Estimates for ideal, clean interfaces

crystal, functional, remark, work of separation [J/m²]
cubic Fe3O4(110)/hexagonal MoC(10-10), ML-predicted r²SCAN+rVV10, -, 3.04
monoclinic NbAs2(001)/orthorhombic Ti3B4(001), ML-predicted r²SCAN+rVV10, -, 3.22
cubic TmMg(110)/cubic Ba3SnO(110), ML-predicted r²SCAN+rVV10, -, 0.96
trirutile ZnSb2O6(100)/tetragonal ZnF2(100), ML-predicted r²SCAN+rVV10, -, 2.23
rhombohedral Ti8C5(0001)/cubic KCl(100), ML-predicted r²SCAN+rVV10, this method failed a lab check: work of separation, 0.48
C15 YNi2(110)/monoclinic TaSe3(10-2), ML-predicted r²SCAN+rVV10, -, 2.22
fcc Th(100)/rhombohedral ZnTiO3(10-14), ML-predicted r²SCAN+rVV10, this method failed a lab check: work of separation, 2.25
Pt3Sn(111) on Al-ended Ti2AlN(0001) (211 MAX structure), ML-predicted r²SCAN+rVV10, "this method has passed no lab check, and failed one on pairs that react", 3.81
tetragonal Sn(100)/rhombohedral RbDyO2(0001), ML-predicted r²SCAN+rVV10, this method failed a lab check: work of separation, 0.3
cubic Tl2PtCl6(111)/trigonal BaZnO2(10-10), ML-predicted r²SCAN+rVV10, -, 0.57
C15 ScNi2(111)/bcc Li(110), ML-predicted r²SCAN+rVV10, -, 2.17
trigonal Se(10-10)/orthorhombic CsS(010), ML-predicted r²SCAN+rVV10, -, 0.34